Values estimated by a neural network for known or invented materials

At the ML-DFT (r2SCAN) level, Sm3LuP3N3O9 (Pmm2) shows an ion-clamped dielectric constant (r²SCAN) of 3.81. According to ML-r2SCAN+rVV10, amorphous Si96Ta4 oxide (remark: a learned potential made the glass) has a tensile modulus of 67 GPa. According to ML-r2SCAN with HSE06 band edges, a WB/AlGaN2 (10-10) stack (remark: this method failed a lab check) has an n-type barrier height of 1.75 eV. At the ML-DFT (r2SCAN) level, the (Mg_Ag + Ag_Mg) defect complex in tetragonal Ca3MgAg2 (P4/mmm, tetragonal) (charge: 0) shows a site-exchange energy for two neighboring atoms of 0.01 eV.